Properties predicted by machine learning for possibly hypothetical materials (not simulated directly)

[ML-r2SCAN+rVV10] arsenic-antimony-tellurium-sulfur glass (33 at.% As, 27 at.% Sb, 8 at.% Te and 32 at.% S) (remark: a learned potential made the glass): formation energy relative to the pure elements = -0.02 eV per atom
[ML-r2SCAN+rVV10 with HSE06 band edges] Al(001) on Hf-ended SrHfO3(010) (orthorhombic perovskite structure): n-type Schottky barrier = 1.74 eV
[ML-r2SCAN with HSE06 band edges] GaP(001) covered by YIr (remark: this method failed a lab check): n-type Schottky barrier = 0.88 eV
[ML-r2SCAN] ZrTa5 (P6/mmm): free-carrier plasma frequency = 4.76 eV
[ML-r2SCAN] Mg3Zn4CdSi4Te16 (P-1), temperature: 300: isotopically pure average lattice thermal conductivity at room temperature (r2SCAN, BTE) = 1.57 W/mK
[ML-r2SCANh] Hf3Ga6Te8S4 (R3m): estimated E_gap = 0.88 eV
[ML-r2SCAN+U] Ca4Fe4Ge3O17 (Cmce): shear modulus G = 58 GPa
[ML-r2SCAN] Rh3V2N2 (C2/m), neutral Rh vacancy, rhodium chemical potential at its upper limit: energy of formation = 1.24 eV
[ML-r2SCAN, quasi-harmonic to first order] Sc4Ni3Zn (Imm2): α_V/3 at room temperature (r2SCAN) = 12.5 ppm/K
[ML-r2SCAN] ReAlB4 (Cmmm): shear modulus G = 185 GPa
[ML-r2SCAN+rVV10] bilayer SnI2 (remark: this method failed a lab check): work of separation W_sep = 0.186 J/m^2
[ML-r2SCAN] Ca3Sc2N4 (C2/m): m_h = 1.16 m₀
[ML-r2SCAN] Mn3Tc2H5C10O15 (P63/m): bulk modulus B = 30.5 GPa
[ML-r2SCAN+rVV10] Pd(100)/ML MoTe2 junction: energy per unit area to separate the interface into unrelaxed slabs = 1.71 J/m^2
[ML-r2SCAN+rVV10] Zr2N2Po (P21/m): bulk modulus B = 98 GPa
[ML-r2SCAN] BeZn7Se8 (F-43m), 300 K: κ_lat without phonon-isotope scattering = 15.2 W/mK
[ML-r2SCAN] amorphous SiO2/HfO2 gate stack with 50% Ag–50% Sr oxide dipole layer (remark: a learned potential made the glass; this method failed a lab check; the HfO2 is largely crystalline): gate threshold voltage shift = -1.169 V
[ML-HSE06] Ta3NSe3 (P21/m): estimated E_gap = 0.00 eV
[ML-r2SCAN with hybrid band edges] interface between Y0.9Mg0.1O1.45 and GaN (remark: a learned potential made the glass; this method failed a lab check): conduction band offset (Y0.9Mg0.1O1.45 relative to GaN) = 1.35 eV
[ML-r2SCAN+rVV10 with HSE06 band edges] VS2/ML ZrS3 junction (remark: this method failed a lab check): n-type Schottky barrier = 0.95 eV
[ML-r2SCAN] Y2FeIr3Al4 (P-4m2): free-carrier plasma frequency = 3.09 eV
[ML-HSE06] NF3·HF (Cm): estimated E_gap = 9.11 eV
[ML-r2SCAN] 6H-SiC(0001) covered by CaSn3: interfacial energy γ = 1.37 J/m^2
[ML-r2SCAN] copper-yttrium-zirconium-cobalt glass (47 at.% Cu, 29 at.% Y, 12 at.% Zr and 12 at.% Co) (remark: a learned potential made the glass): mass per unit volume = 6.68 g/cc